Machine-learning estimates, not calculations

When P4/mmm MnPt(101) on C2/m Ga2O3(100) is calculated with ML-estimated r2SCAN+rVV10 (remark: this method failed a lab check: work of separation), the separation work is 1.09 J/m^2.

When I-4 Ni3P(110) on Fm-3m NdSb(100) is calculated with ML-estimated r2SCAN+rVV10, the separation work is 1.84 J/m^2.

When a C2/c Nb2O5(100)/R-3m KTbS2(10-14) junction is calculated with ML-estimated r2SCAN+rVV10, the separation work is 0.6 J/m^2.

When P6/mmm VB2(10-12) on P4/nmm CaHCl(001) is calculated with ML-estimated r2SCAN+rVV10 (remark: this method failed a lab check: work of separation), the separation work is 0.49 J/m^2.

When a P42/n Ag4SiO4(110)/R-3 MgPdF6(01-12) junction is calculated with ML-estimated r2SCAN+rVV10, the separation work is 1.02 J/m^2.

We ran ML-estimated r2SCAN+rVV10 on rock salt-structured HfC(001) with a Ca(111) overlayer (remark: this method has passed no lab check, and failed one on pairs that react) and found that its ideal work of separation (W_sep) is 1.7 J/m^2.

We ran ML-estimated r2SCAN+rVV10 on TiN(001) on V2C(111) (ζ-Fe2N structure) (remark: this method has passed no lab check, and failed one on pairs that react) and found that its ideal work of separation (W_sep) is 3.03 J/m^2.

We ran ML-estimated r2SCAN+rVV10 on Sr-terminated orthorhombic perovskite-structured SrZrO3(101) with a Ca(111) overlayer (remark: this method failed a lab check: a work of adhesion's change between two substrates) and found that its ideal work of separation (W_sep) is 0.93 J/m^2.

When a Fd-3m Si(110)/I41/a CaZnF4(001) junction is calculated with ML-estimated r2SCAN+rVV10, the separation work is 1.07 J/m^2.

We ran ML-estimated r2SCAN+rVV10 on a Fm-3m HgPo(110)/F-43m InAs(100) junction (remark: this method failed a lab check: work of separation) and found that its separation work is 1.39 J/m^2.

When a P4/nmm CuMnAs(001)/Pnma CaSnO3(001) junction is calculated with ML-estimated r2SCAN+rVV10 (remark: this method failed a lab check: work of separation), the separation work is 1.86 J/m^2.

When a P-6m2 MoP(0001)/I41md NbP(001) junction is calculated with ML-estimated r2SCAN+rVV10, the separation work is 4.81 J/m^2.

We ran ML-estimated r2SCAN+rVV10 on a P63/mmc Nb2GaC(0001)/Cmcm HfTe5(010) junction and found that its separation work is 2.28 J/m^2.

When a Fd-3m ZrMo2(110)/Ibam Ti6Ge5(010) junction is calculated with ML-estimated r2SCAN+rVV10, the separation work is 4.65 J/m^2.

When Ag(111) on SrMoO4(112) (scheelite structure) is calculated with ML-estimated r2SCAN+rVV10 (remark: this method failed a lab check: a work of adhesion's change between two substrates), the ideal work of separation (W_sep) is 0.59 J/m^2.

We ran ML-estimated r2SCAN+rVV10 on a Fm-3m Au(100)/R-3m LaCuO2(01-12) junction (remark: this method failed a lab check: work of separation) and found that its separation work is 1.11 J/m^2.

When a Pm-3m HoRh(110)/P21/m Ta2Se3(10-1) junction is calculated with ML-estimated r2SCAN+rVV10, the separation work is 1.82 J/m^2.

We ran ML-estimated r2SCAN+rVV10 on a Pm-3m LaPd3(111)/Pmc21 ScAlN2(100) [wurtzite (11-20)] junction (remark: this method failed a lab check: work of separation) and found that its separation work is 1.78 J/m^2.

When an I4/m Hf5Te4(100)/I41md NbAs(001) junction is calculated with ML-estimated r2SCAN+rVV10, the separation work is 2.01 J/m^2.

When a Fm-3m Pd(111)/Pnma LaYO3(100) junction is calculated with ML-estimated r2SCAN+rVV10 (remark: this method failed a lab check: work of separation), the separation work is 1.63 J/m^2.

When a P4/mmm BaNb7O9(001)/Pmmn Cu3Al(021) junction is calculated with ML-estimated r2SCAN+rVV10, the separation work is 1.39 J/m^2.

We ran ML-estimated r2SCAN+rVV10 on a R-3m Sb(0001)/P42/nmc ZrO2(101) junction (remark: this method failed a lab check: work of separation) and found that its separation work is 0.37 J/m^2.

We ran ML-estimated r2SCAN+rVV10 on a Cmcm SrSn(111)/P63/mmc Ti2AlN(0001) junction and found that its separation work is 2.45 J/m^2.

When a P63/mcm Y5Ge3(0001)/Im-3m Ta(111) junction is calculated with ML-estimated r2SCAN+rVV10, the separation work is 3.69 J/m^2.